Neural-network predictions (not simulated directly):

compound	space group	system	functional	remark	result
Cu6Cd7Mg2BaO16	#4	-	ML-r2SCAN	-	shear modulus μ 39.7 GPa
Ge3Se7	#20	-	ML-r2SCAN	-	bulk modulus B 13.6 GPa
ScAsS3	#62	As-on-S antisite defect	ML-r²SCAN+rVV10 with HSE06 band edges	further charges may be stable	(0/-1) charge transition level above the VBM 1.03 eV
cubic NaCl (110) deposited on tetragonal Ba2HfS4 (001)	-	-	ML-r²SCAN+rVV10 with HSE06 band edges	-	valence-band edge of the film above that of the substrate -2.61 eV